Estimated by a model fitted to DFT

ZnSe (F-43m), +2 state of the Ti interstitial, zinc-blende
functional: estimated HSE06
migration enthalpy: 1.25 eV

zinc-blende GaAs, Cl_As-Si_Ga complex
functional: estimated HSE06
binding energy evaluated at mid-gap: -0.31 eV

GeO2, Sb atom at an interstitial site [+5], α-quartz
functional: ML-r2SCAN
activation energy for migration: 1.76 eV

wurtzite ZnO (P63mc), Ag_Zn-Mo_Zn complex
functional: estimated HSE06
remark: shallow levels aren't counted
transition level above valence band (+3/+2): 0.15 eV

4H-SiC, Zr on Si's site next to interstitial N
functional: estimated HSE06
remark: shallow levels aren't counted
(+1/0) level measured from the valence band maximum: 0.93 eV

α-Al2O3 (R-3c), Ge in place of one Al atom paired with Ni substituting for Al
functional: estimated HSE06
remark: shallow levels aren't counted
-3/-4 thermodynamic level (from VBM): 7.97 eV

TaN (P-6m2), W_N + V_N complex, WC-type
functional: surrogate r2SCAN
activation energy for migration: 4.84 eV

bixbyite In2O3, C_In substitutional defect paired with one B atom in place of a host In atom at nearest-neighbour distance
functional: ML-estimated HSE06
remark: shallow levels aren't counted
+2/+1 level below the conduction band minimum: 1.74 eV

zinc-blende ZnTe, Mo on interstitial sites carrying total charge +1
functional: surrogate HSE06
long-range migration barrier: 1.11 eV

2H-WSe2 (P63/mmc), Zr occupying one W site as a nearest neighbour of the Co interstitial
functional: ML-estimated HSE06
remark: shallow levels aren't counted
0/-1 level, VBM-referenced: 0.18 eV

diamond (C), one Cl atom in place of a host C atom and Al at a site normally held by C on neighbouring sites
functional: ML-HSE06
remark: shallow levels aren't counted
-1/-2 level relative to the VBM: 4.98 eV

alpha-GaN, Be-on-Ga substitution immediately neighbouring an interstitial O atom
functional: ML-predicted HSE06
pair binding energy for a Fermi level at mid-gap: 0.73 eV

w-AlN, nearest-neighbour configuration of the Si_Al substitutional defect and C occupying one Al site
functional: ML-predicted HSE06
remark: shallow levels aren't counted
CBM-referenced depth of ε(0/-1): 1.08 eV

HfO2 (Pca21), nearest-neighbour configuration of the F interstitial and As on the Hf sublattice
functional: ML-HSE06
remark: shallow levels aren't counted
-2/-4 level, VBM-referenced: 4.97 eV

zinc-blende InP, Mg_In substitutional defect immediately neighbouring a single Ni interstitial
functional: ML-estimated HSE06
remark: shallow levels aren't counted
ε(0/-1) above the valence band maximum: 0.77 eV

Hf0.5Zr0.5O2 in hafnia's polar orthorhombic form, with Hf and Zr in alternate (001) planes, one K atom in place of a host Hf atom next to interstitial Cr
functional: ML-estimated HSE06
remark: shallow levels aren't counted
transition level above valence band (-3/-4): 5.34 eV